# Properties predicted by machine learning for known or invented materials (not first-principles results)

1. ordered Ga$_{0.5}$Al$_{0.5}$P(112) in P$\bar{4}$m2, tetragonal: ML-r2SCAN+rVV10 E$_{vac}$ − E$_{VBM}$ 5.80 eV
2. Cu$_{8}$Ga$_{7}$NbO$_{16}$(120) in C2/m, monoclinic: ML-r2SCAN meta-GGA E$_{vac}$ − E$_{VBM}$ 4.38 eV